K (110) on top of Li2CO3 (001) | ML-r2SCAN+rVV10 with HSE06 band edges | electron barrier: 1.43 eV
tetragonal intermetallic Mg4VPt5 (P4/mmm) | ML-r²SCAN | formation energy: -0.82 eV per atom
amorphous Si71Mg29 oxynitride with 60% N | ML-r2SCAN+rVV10 (remark: a learned potential made the glass) | Young's modulus: 169 GPa
cubic Mn2Al4SiIr3Pt (Im-3m) | ML-r²SCAN | formation energy: -0.79 eV per atom